Estimated by a model fitted to DFT

fcc Pb(100) grown on vacancy-ordered double perovskite Cs$_2$ZrCl$_6$(110) was studied in ML-predicted r²SCAN+rVV10 (remark: this method failed a lab check: work of separation), where its ideal work of separation (W$_{sep}$) equals 0.2 J m⁻². rhombohedral CrCl$_3$(0001) grown on cubic CsF(100) was studied in ML-predicted r²SCAN+rVV10, where its ideal work of separation (W$_{sep}$) equals 0.2 J m⁻².